According to ML-r²SCAN+rVV10, Mg2Ga2SeS4 (P-3m1, no. 164) (at T = 300 K) has an isotopically pure lattice thermal conductivity of 9.4 W/(m K).

At the ML-r²SCAN level, Ag5Pt4 (P4/mmm, no. 123) shows a shear modulus of 48.3 GPa.

According to ML-r²SCAN+rVV10, Ba2InSbS5 (Pnma, no. 62) (at T = 300 K) has an isotopically pure lattice thermal conductivity of 1.25 W/(m K).

At the ML-r²SCAN level, YPd14Bi (P4/mmm, no. 123) shows a formation energy of -0.27 eV per atom.